Estimates, from a fitted model

For each compound: ML-estimated band gap energy [eV]; ML-estimated modulus of compression [GPa]
LiIn0.95Al0.05S2 is 3.51, 41.0
EuGa0.96Al0.04S2O9 is 3.52, 59
Yb2CoSeO6 is 3.00, 108
Cu3NbS3.78O0.22 is 2.54, 43.0
AlAsOs2S5Zn is 1.34, 80
CsScSe1.6S0.4O6 is 5.19, 34.6
Nd3AlZn9P10 is 0.76, 74
Lu0.4Pr0.6VO4 is 3.40, 121
N0.04C0.96 is 2.09, 125
Al1.9Hf0.1Ge2S7 is 3.07, 26.9
Te0.05Se0.95 is 1.71, 15.5
N2NiW is 0.82, 273
Hg3ErO4Br0.75I0.25 is 2.41, 78
Ca2Cu2O2Se2Zn is 2.34, 75
Yb0.9Lu0.1As2S4 is 1.50, 31.5
BaSe11Ta2Tl2 is 1.22, 22.7
O11P4Sr (P2_1/c) is 7.48, 49.7
NiGa2PbSe5 is 1.25, 41.1
As2O4Sc is 3.74, 43.7
Ba3LaNb3O11.7S0.3 is 3.61, 101
Na3AsSe4 is 2.06, 22.9
Cr2Fe4Ge8Mg5O30 is 2.45, 153
Ag2SnTe3S3 is 1.06, 32.1
Dy3In3La2S12 is 1.72, 75
BrF2O2Rb is 4.86, 15.0
Ge0.4Si0.6Te2 is 0.70, 22.0
Ga8In2Na3O22Sb3 is 3.96, 101
AsBrS is 2.40, 14.5
K2O3Ti is 4.21, 53
K2NaO4V (C2/m) is 3.85, 38.1
Ga0.1Ge0.9Fe4S8 is 0.69, 61
In0.99Cd0.01Sb0.99Te0.01 is 0.29, 46.6